Surrogate-model predictions

| crystal | space group | case | functional | remark | result |
|---|---|---|---|---|---|
| NiIn2Se4 | I-4, no. 82 | Br_{Se} | an ML model of the study of a defect (r2SCAN+rVV10, against HSE06's band edges, with one trapped carrier's self-interaction removed) | further charges may be stable | formation energy of the defect with the Fermi level at mid-gap, under growth conditions that favour it 0.60 eV |
| a-Si0.53Al0.19Y0.18Zr0.1O1.531N0.189 | - | - | ML-r²SCAN | a learned potential made the glass | static dielectric constant ε0 9.0 |
| rock-salt LiF(100) on top of orthorhombic SrZrO3(010) | - | - | ML-r2SCAN+rVV10 | this method failed a lab check | interfacial work of separation 1.19 J/m2 |
| a-Al0.7Ga0.3O1.09N0.27/GaN | - | - | ML-r2SCAN with hybrid band edges | a learned potential made the glass; this method failed a lab check | conduction band offset (Al0.7Ga0.3O1.09N0.27 relative to GaN) 1.45 eV |